Surrogate-model predictions

a film of InGaAs₂ (112) [zincblende (110)] on Sr₂NBr (101̄4) was studied in estimated r²SCAN+rVV10, where its work of interfacial separation equals 0.78 J/m².

Within estimated r²SCAN+rVV10, a film of Zr₅Ge₃ (101̄0) on LaCd (110) is found to have a work of interfacial separation of 2.57 J/m².

a film of Au (110) on MgSe₂ (110) was studied in estimated r²SCAN+rVV10 (remark: this method failed a lab check: work of separation), where its work of interfacial separation equals 1.19 J/m².

Within estimated r²SCAN+rVV10, a film of NiSb (101̄0) on CdP₂ (010) (remark: this method failed a lab check: work of separation) is found to have a work of interfacial separation of 0.81 J/m².